Output of a DFT surrogate for real and hypothetical materials (not first-principles results).

FeAsTe (Pbca), (111) surface by an ML model of the study of adsorption in HSE06 (starting from r²SCAN's structures) → adsorption energy of O by HSE06 0.9 eV
rhombohedral Pt-Ag compound Pt2Ag3 (R-3m, no. 166), (0001) facet by ML-RPBE → adsorption energy of N by RPBE 2.4 eV
CuScO3 (Pm-3m), (100) surface by ML-RPBE → adsorption energy of Cl by RPBE 0.4 eV
orthorhombic Sc-Rh-Cu compound ScRh3Cu2 (Cmmm, no. 65), (132) facet by ML-RPBE → adsorption energy of CO by RPBE -2.1 eV